Wherever a method is named below, the value is a machine-learned estimate of what it would give, not a calculation or measurement. Some random noise has been added.

Question: For the complex formed when Ti at an interstitial site joins a dopant-vacancy complex of composition GeV in Si, what is the interstitial detachment energy (cost of moving the added interstitial far from the cluster, all species neutral) in estimated HSE06? Answer: 3.37 eV.
With the estimated r2SCAN functional, the separation energy per unit area (after relaxation, impurity kept on the side that minimizes the energy) for B-ended ZrB2(0001) (aluminium diboride structure) covered first with a sheet density of 5.3e14 Mg atoms per cm² and then with Sn(100) (remark: not checked against measurements) works out to 1.03 J/m2.
The value we adopt for the estimated r2SCAN work of separation (relaxed, with the impurity staying on whichever surface gives the lower energy) of the Sn(100)/CoSi2(111) (fluorite structure) stack with 2.5e14 atoms/cm² of F between the layers (remark: not checked against measurements) is 0.92 J/m².
For Sc occupying one Ge site as a nearest neighbour of interstitial H in rutile GeO2, the estimated HSE06 pair dissociation energy (energy needed to split the neutral pair into isolated neutral defects) is about 3.5 eV.
The estimated r2SCAN result for the relaxed work of separation (cost per unit area of detaching the film, with the impurity on the more favourable face) of a film of In(101) on B-type pentoxide-type Ta2O5(111) with F at 1 monolayer coverage at the interface (remark: not checked against measurements) is 1.0 J/m2.
In the estimated HSE06 description of SiGe (F-43m) with one C atom in an interstitial position sitting right next to one O atom in place of a host Ge atom, the pair stabilization energy (energy saved by combining two neutral defects into a neutral complex) is about 2.6 eV.
If estimated r2SCAN is used for S at a site normally held by Si at the interface between amorphous Ga0.7La0.3O1.5 and Si(001) (remark: an idealized interface; a learned potential made the glass), the resulting bulk-to-interface transfer energy (dopant energy at the best interface site minus that in the semiconductor) is about -1.1 eV.
Going by estimated HSE06, the pair binding strength (energy by which the neutral pair lies below its separate neutral constituents) for a single Ta atom replacing W directly beside O on the S sublattice in monolayer WS2 should be 0.7 eV.
For a system consisting of As occupying one Si site at an interface site in the Sc3Si5/SiGe(001) stack (remark: an idealized interface), the estimated r2SCAN bulk-to-interface segregation energy is about -1.1 eV.
Estimated HSE06 | Si containing a single Mn atom replacing Si and interstitial W as nearest neighbours | pair dissociation energy (energy needed to split the neutral pair into isolated neutral defects) | 2.71 eV
Note on As occupying one Si site and one Ag atom in place of a host Si atom in adjacent positions in the Si3N4 (P63/m) lattice: pair dissociation energy (energy needed to split the neutral pair into isolated neutral defects) with estimated HSE06 is 4.5 eV.
Here the binding energy (energy released when two neutral defects form a neutral pair) for a complex of the Ti-on-Y substitution and the V_Y defect at nearest-neighbour separation in Y2O3 (Ia-3) is given by estimated HSE06 as about 4.2 eV.
